Output of a DFT surrogate for materials that may not exist:

compound, symmetry, case, functional, remark, result
CdBeS2(102), I-42d, -, ML-r2SCAN+rVV10, -, ionization potential (IP) 6.5 eV
RuAl(110)–single-layer SnO interface, -, -, ML-r2SCAN+rVV10 with HSE06 band edges, this method failed a lab check, E_c − E_F at the interface 1.9 eV
LiMnSb, P4/nmm, temperature: 300, ML-DFT (r2SCAN), -, "directionally averaged lattice thermal conductivity κ_l at 300 K for a monoisotopic composition (Peierls–Boltzmann equation, r2SCAN) 6 W m-1 K-1"
Cr3Ge2SbTe8, C2/m, -, ML-DFT (r2SCAN), without LO-TO splitting, maximum zone-center phonon frequency (no LO-TO splitting) 225 cm^-1
ZnCdTe2(01-12), R3m, -, ML-r2SCAN+rVV10, -, ionization potential (IP) 5.5 eV
La2ZnO4, C2/m, -, ML-DFT (r2SCAN), -, G 40 GPa
Zn5In2Te8, P2, -, ML-r2SCAN+rVV10, -, average electron effective mass 0.17 mₑ
LaScO3/KTaO3 on Ba0.5Sr0.5Zr0.25Hf0.75O3(001), -, -, an ML model of a dielectric-dependent hybrid with spin–orbit coupling, this method failed a lab check, CBO (second layer relative to the first layer) -2.4 eV
orthorhombic BaPd(010)/orthorhombic BaTiO3(100) interface, -, -, ML-r2SCAN+rVV10 with HSE06 band edges, this method failed a lab check, E_c − E_F at the interface 0.2 eV
orthorhombic BaPd(010) grown on cubic BaMoO3(111), -, -, ML-r2SCAN+rVV10, this method failed a lab check, W_sep 1.8 J/m²
Tl2In2SiSe6, I4/mcm, -, ML-r2SCAN+rVV10, -, average electron effective mass 0.4 mₑ
β-Ta2N(10-10) grown on pyrite-type CuS2(100), -, -, ML-r2SCAN+rVV10, this method failed a lab check, W_sep 3.6 J/m²
In0.4375Al0.5Ga0.0625P/In0.1875Al0.8125As0.75Sb0.25 on AlP0.8125Sb0.1875(001), -, -, ML-HSE06 with spin–orbit coupling, this method failed a lab check, VBO (first layer relative to the second layer) -0.9 eV
TiSnO4, Cm, Ti monovacancy, ML-r2SCAN with HSE06 band edges, further charges may be stable, (1+/0) level relative to the valence band maximum 1.1 eV
Ta2Se on Ge(110), -, -, ML-r2SCAN with HSE06 band edges, this method failed a lab check, E_c − E_F at the interface 0.5 eV
ZnSc3GaAl2O10, C2/c, "Ga and Sc on each other's sites, charge: 0", ML-DFT (r2SCAN), -, E_f (close antisite pair) 0.2 eV
Ta2Co3Sn, P63/mmc, -, ML-DFT (r2SCAN), -, plasma frequency 2.1 eV
monolayer GaTe on CuZn(110), -, -, ML-r2SCAN+rVV10, -, work of adhesion W_adh for rigid separation 0.4 J/m²
Ag3F4, Pmna, -, ML-r2SCAN+rVV10, -, E_form -1.2 eV atom⁻¹
"film of NbPt on Al2O3, interfacial oxygen 4.5 nm⁻²", -, -, ML-DFT (r2SCAN), a learned potential made the glass; this method failed a lab check, effective metal work function 4.8 eV
Sr3Sb2(AsO4)4(010), P21/c, -, ML-DFT (r2SCAN), -, ionization potential (IP) 6.4 eV
Zr2TiO6, Pbcn, -, ML-DFT (r2SCAN), without LO-TO splitting, maximum zone-center phonon frequency (no LO-TO splitting) 801 cm^-1
Gd2TiZn17CrIrPd, P-4m2, -, ML-DFT (r2SCAN), -, G 46 GPa
Ti2Si(101), I4/mcm, -, ML-DFT (r2SCAN), -, E_ads(H) from r2SCAN -1.1 eV
Mn3SnHf, R-3m, -, ML-DFT (r2SCAN), -, bulk modulus B_0 80 GPa
Ba2SeF2(001), I4/mmm, -, ML-r2SCAN+rVV10, -, γ_surf 0.7 J/m²
Sc3GaO6, Ia-3, (111) surface, ML-r2SCAN+rVV10, -, ionization potential (IP) 6.5 eV
NbSbF10, P-1, -, ML-r2SCAN+rVV10, without LO-TO splitting, maximum zone-center phonon frequency (no LO-TO splitting) 779 cm^-1
BaNi3Se4(1-10), P-1, -, ML-DFT (r2SCAN), -, γ_surf 0.4 J/m²
orthorhombic AuSn4(010) grown on antiperovskite Ti3InN(100), -, -, ML-r2SCAN+rVV10, this method failed a lab check, W_sep 2.2 J/m²
Ba6WS6F6(0001), R-3, -, ML-r2SCAN+rVV10, -, γ_surf 0.5 J/m²
ZnS(110) contacted by TaIr3, -, -, ML-DFT (r2SCAN), -, interfacial energy 1.8 J/m²